## Ni4LaMn4AlO15 (Cm)
ML-r2SCAN+U results
bulk modulus: 179 GPa

## LiSr3Os2O9 (P63/mmc)
ML-r²SCAN results
shear modulus: 42.2 GPa

## Ba3Ca2Al2ZnP6 (C2/m), Al on Ca's site
ML-r2SCAN+rVV10 with HSE06 band edges results
remark: further charges may be stable
transition level above valence band (+1/0): 1.18 eV

## ZnHfWO6 (Pbcn)
ML-r²SCAN results
remark: without LO-TO splitting
highest zone-center phonon frequency: 890 cm-1

## Mg4TeSe3 (P-43m), Mg migration by the interstitial mechanism, charge: 2, path: the easiest
ML-r2SCAN+rVV10 on a learned potential's paths results
migration barrier: 0.77 eV

## SrTiO3–SrSnO3 heterointerface (substrate: GdScO3(001))
an ML model of a dielectric-dependent hybrid + spin-orbit coupling results
remark: this method failed a lab check
electron barrier from the first layer into the second: 0.09 eV

## Si0.51Ta0.49O2.081N0.11 glass
ML-r²SCAN results
remark: a learned potential made the glass
formation energy: -2.81 eV/atom

## In0.875Ga0.125As–Al0.5Ga0.5As0.375Sb0.625 heterointerface (substrate: InP(001))
ML-HSE06 + spin-orbit coupling results
remark: this method failed a lab check
hole barrier from the first layer into the second: -0.21 eV

## Hf20Si16Ge3Mo(11-20) slab (P3m1)
ML-r²SCAN results
surface energy: 1.96 J/m2

## K12Si3Ge3SN2O2 (P-1)
ML-r2SCAN+rVV10 results
hole mass: 2.26 m_e

## RbCuCl2F(210) slab (I4/mcm)
ML-r2SCAN+rVV10 results
surface energy: 0.32 J/m2

## Mg3HfZn4 (I4/mmm)
ML-r²SCAN results
estimated band gap: 0.00 eV

## amorphous Al66Si23Ga11 oxynitride with 14% N
ML-r2SCAN+rVV10 results
remark: a learned potential made the glass
density: 3.23 g/cm³

## K2GeP2 (Ibam)
ML-HSE06 results
estimated band gap: 1.87 eV

## InAs0.75P0.25–In0.125Al0.75Ga0.125As0.625Sb0.375 heterointerface (substrate: InP(001))
ML-HSE06 + spin-orbit coupling results
remark: this method failed a lab check
hole barrier from the first layer into the second: -0.02 eV

## TiSe2/1L GeSe junction
ML-r2SCAN+rVV10 results
unrelaxed work of separation: 0.34 J/m²

## Ca4Cu2MoWO12 (P4/m), at a temperature of 300 K
ML-r²SCAN results
isotopically pure lattice thermal conductivity: 2.76 W/(m K)

## Ag2Al2TeO3 (C2)
ML-r²SCAN results
electronic permittivity by r2SCAN: 5.15

## Ti6Cu7Au16 (Fm-3m), neutral vacant Ti site, Ti-rich growth conditions
ML-r²SCAN results
formation energy: 1.53 eV

## crystalline Hf3RuC4 on amorphous ZrO2 with 4.5 O/nm² between them
ML-r²SCAN results
remark: a learned potential made the glass
unrelaxed work of separation: 4.06 J/m²

## RbSmHP3O10 (P-1)
ML-HSE06 results
electronic permittivity: 2.49

## TiZrO4 (Pmn21), (010) surface
ML-r²SCAN results
surface energy: 1.01 J/m2

## Ca2HgSb2(010) slab (Cmc21)
ML-r2SCAN+rVV10 results
surface energy: 0.69 J/m2

## CdPd2Te6 (Pbca)
ML-r2SCAN+rVV10 results
shear modulus: 20.9 GPa

## Hf7Ni28Pt7PbW3 (F-43m)
ML-r²SCAN results
formation energy: -0.41 eV/atom

## Ir2Zn2Ga (P4/mbm)
ML-r²SCAN results
formation energy: -0.28 eV/atom

## Sr2RhTaO6 (I4/m), vanadium-on-Ta substitution
ML-r2SCAN with HSE06 band edges results
remark: further charges may be stable
transition level above valence band (0/-1): 1.89 eV

## CeMnSi (Pnma)
ML-PBEsol results
phonon-limited resistivity at 300 K: 193 μΩ cm

## Ba9Bi2Te6 (Cmcm), neutral vacant Te site, Te-rich growth conditions
ML-r2SCAN+rVV10 results
formation energy: 4.43 eV

## Lu3RuB7 (Cmcm)
ML-r²SCAN results
plasma frequency: 2.03 eV

## KTlIn2Se4 (P4/mcc)
ML-r2SCAN and r2SCAN+rVV10 results
electronic permittivity: 6.80

## LuSc2(010) slab (Pca21)
ML-r2SCAN+D4 results
surface energy: 1.34 J/m2